Machine-learning estimates, not calculations

| Compound | Functional | Work of separation [J/m²] |
|---|---|---|
| MgSiAs2(101) with a Li2Se(110) overlayer | ML-estimated r²SCAN+rVV10 | 0.64 |